Estimates, from a fitted model

For each compound: ML-estimated bandgap [electronvolts]; ML-estimated shear modulus μ [GPa]; ML-estimated melting point [K]; ML-estimated modulus of compression [gigapascals]; ML-estimated total thermal conductivity [W m⁻¹ K⁻¹]
Sr3Nb2ZnO9 is 3.83, 62, 1968, 146, 2.09
BaLuAgSe3 is 2.11, 26.3, 1535, 49.6, 0.96
SrTl2GeTe4 is 0.80, 10.7, 993, 21.6, 0.423
NaHoSe1.84Pd0.16 is 2.07, 26.5, 1594, 43.5, 1.39
TiAg2Sb2S4 is 1.13, 17.1, 942, 41.1, 0.55
CdSb4As4S is 0.84, 19.4, 792, 40.3, 1.06
BaAl2Se4 is 4.19, 18.7, 1494, 31.9, 1.41
monoclinic AgCa2Ta3O10 (P21/m, monoclinic) is 3.72, 66, 1798, 142, 1.49
Sr2P0.96Sb1.04O5 is 3.01, 31.0, 1441, 58, 1.75
Gd2Si2S7 is 3.21, 23.7, 1453, 52, 1.26
Ba2NdTaO6 is 4.36, 59, 2655, 139, 1.98
Tl3V0.9Nb0.1Se4 is 1.36, 8.6, 859, 25.8, 0.288
CuAuTe3.6Se0.4 is 0.17, 21.1, 863, 43.5, 0.98
Mg3Ga2Cu2S1.4N0.6O5 is 2.45, 55, 1661, 115, 3.16
Sn0.28Te0.02Pb0.72Se0.98 is 0.08, 25.8, 1229, 51, 1.18
Cs2TeI0.04Br5.96 is 2.18, 6.9, 1008, 13.7, 0.405